# A fitted model's guesses for real and hypothetical materials

| formula | functional | remark | work of separation [J/m²] |
|---|---|---|---|
| Imma BaAg2(011) on Fm-3m PtIn2(110) | ML-r2SCAN+rVV10 | this method failed a lab check | 1.5 |
| Zn3P2(101) (P42/nmc) with a ZrCoBi(110) (F-43m) overlayer, coincidence cell 2 | ML-r2SCAN+rVV10 | this method failed a lab check | 1.8 |
| I4/mmm Ba4As2O(001) on Fd-3m Ge(110), fit 2 | ML-r2SCAN+rVV10 | this method failed a lab check | 0.9 |
| Hf2S(10-12) (P63/mmc) with a MgMoN2(0001) (P63/mmc) overlayer | ML-r2SCAN+rVV10 | this method failed a lab check | 2.9 |
| VN(100) (Fm-3m) with a Pb2ZrTiO6(110) (I4mm) [perovskite (100)] overlayer | ML-r2SCAN+rVV10 | this method failed a lab check | 2.1 |
| SrCN2(01-12) (R-3m) with a CdTe(110) (F-43m) overlayer | ML-r2SCAN+rVV10 | this method failed a lab check | 0.4 |
| Sr2GeO4(010) (Pnma) with a SnNb2O6(100) (C2/c) overlayer | ML-r2SCAN+rVV10 | this method failed a lab check | 1.1 |
| SiO2(101) (I-42d) with a Bi2Se3(0001) (R-3m) overlayer | ML-r2SCAN+rVV10 | this method failed a lab check | 0.9 |
| GaP(110) (F-43m) with a TaIr3(100) (Pm-3m) overlayer, coincidence cell 2 | ML-r2SCAN+rVV10 | this method failed a lab check | 3.7 |
| SrMnO3(100) (Pm-3m) with a MoO2(001) (P42/mnm) overlayer | ML-r2SCAN+rVV10 | this method failed a lab check | 3.1 |
| MnSb(10-10) (P63/mmc) with a Ba3As2O8(0001) (R-3m) overlayer | ML-r2SCAN+rVV10 | this method failed a lab check | 0.2 |
| P42/mnm CoGa3(100) on P4/mbm Mo3B2(100) | ML-r2SCAN+rVV10 | this method failed a lab check | 4.3 |
| Si3Ge(112) (P-4m2) [diamond structure (110)] with a MgO(100) (Fm-3m) overlayer | ML-r2SCAN+rVV10 | this method failed a lab check | 0.5 |
| Pd(100) (Fm-3m) with a Nb4N5(001) (I4/m) overlayer | ML-r2SCAN+rVV10 | this method failed a lab check | 2.7 |
| YF3(010) (Pnma) with an Ag(111) (Fm-3m) overlayer | ML-r2SCAN+rVV10 | this method failed a lab check | 0.4 |
| F-43m AlP(110) on Fm-3m Ir(100), fit 3 | ML-r2SCAN+rVV10 | this method failed a lab check | 4.0 |
| LuNbO4(110) (C2/c) with a NaBr(100) (Fm-3m) overlayer | ML-r2SCAN+rVV10 | this method failed a lab check | 0.6 |
| Cmce Ga(100) on Cccm SrGa2Te4(010) | ML-r2SCAN+rVV10 | this method failed a lab check | 0.5 |
| Nb5Si3(110) (I4/mcm) with a MoN(10-10) (P63mc) overlayer, coincidence cell 2 | ML-r2SCAN+rVV10 | this method failed a lab check | 4.2 |
| Pm-3m AuZn(110) on Pn-3m Cu2O(111), fit 2 | ML-r2SCAN+rVV10 | this method failed a lab check | 1.8 |
| CuBS2(110) (I-42d) with a SrTiN2(001) (P4/nmm) overlayer | ML-r2SCAN+rVV10 | this method failed a lab check | 0.5 |
| Fm-3m TiN(100) on P-6m2 ZrTe(10-11) | ML-r2SCAN+rVV10 | this method failed a lab check | 1.9 |
| InS(0001) (P63/mmc) with a Co2MnSi(111) (Fm-3m) overlayer | ML-r2SCAN+rVV10 | this method failed a lab check | 1.6 |
| Pm-3n Nb3Ge(110) on 6H SiC(10-10) | ML-r2SCAN+rVV10 | this method failed a lab check | 5.1 |